orthorhombic Sb2Se3(100) on a bixbyite Dy2O3(110) substrate by ML-r2SCAN+rVV10 with HSE06 band edges (remark: 4f levels left out) -> barrier height for holes going from Sb2Se3 to Dy2O3 1.85 eV
monoclinic SrDy2Te4 (P2/m) by ML-r2SCAN+rVV10 (remark: 4f levels left out) -> predicted bandgap 0.99 eV